| crystal | functional | free energy of segregation to grain boundaries [eV] |
|---|---|---|
| Fe impurity in W at T = 450 K | ML-r²SCAN | -1.0 |
| Hf in Al at 550 K | ML-r²SCAN | -0.3 |
| Sr impurity in Ti at T = 650 K | ML-r²SCAN | -0.5 |
| F in Al at 650 K | ML-r²SCAN | -0.7 |
| Pb impurity in Rh at T = 450 K | ML-r²SCAN | -0.9 |
| Sn impurity in W at T = 600 K | ML-r²SCAN | -1.5 |
| Pd dissolved in Co (hcp) at 750 K | ML-r²SCAN | -0.3 |
| Mg impurity in Ag at T = 400 K | ML-r²SCAN | -0.2 |
| S impurity in Ir at T = 750 K | ML-r²SCAN | -1.8 |
| Tl dissolved in Co (hcp) at 600 K | ML-r²SCAN | -0.8 |
| K impurity in Ni at T = 550 K | ML-r²SCAN | -2.0 |
| Y impurity in Ru at T = 800 K | ML-r²SCAN | -1.1 |
| Ru in Ti at 600 K | ML-r²SCAN | -0.5 |
| Zn impurity in W at T = 600 K | ML-r²SCAN | -0.9 |
| H impurity in Ag at T = 700 K | ML-r²SCAN | 0.0 |
| Mo impurity in Ti at T = 900 K | ML-r²SCAN | -0.4 |
| H in Al at 650 K | ML-r²SCAN | -0.2 |
| Ge in W at 400 K | ML-r²SCAN | -1.5 |
| Zn impurity in Al at T = 650 K | ML-r²SCAN | -0.2 |
| Re impurity in Ta at T = 900 K | ML-r²SCAN | -0.1 |
| Ba impurity in Ag at T = 500 K | ML-r²SCAN | -1.4 |
| Sn impurity in Au at T = 450 K | ML-r²SCAN | -0.3 |
| Ca impurity in Ru at T = 700 K | ML-r²SCAN | -1.1 |
| Y in Ag at 700 K | ML-r²SCAN | -0.4 |
| Te dissolved in Co (hcp) at 700 K | ML-r²SCAN | -0.8 |
| Se impurity in Mo at T = 600 K | ML-r²SCAN | -1.5 |
| Fe impurity in Ti at T = 750 K | ML-r²SCAN | -0.4 |
| Mg impurity in Cu at T = 700 K | ML-r²SCAN | -0.5 |
| Nb in Al at 400 K | ML-r²SCAN | -0.4 |
| Cl impurity in W at T = 800 K | ML-r²SCAN | -2.8 |
| Ca impurity in Pt at T = 600 K | ML-r²SCAN | -0.8 |
| F impurity in Al at T = 550 K | ML-r²SCAN | -0.8 |